Machine-learning estimates, not calculations

Formula & Method & Ideal work of separation [J/m²] \\
\hline
P6$_{3}$/mmc Co (10$\bar{1}$1) on an Im$\bar{3}$m Mo (110) substrate & ML-r²SCAN+rVV10 & 5.1 \\
I$\bar{4}$2d AgInS$_{2}$ (110) on a F$\bar{4}$3m ZnSe (110) substrate & ML-r²SCAN+rVV10 & 1.1 \\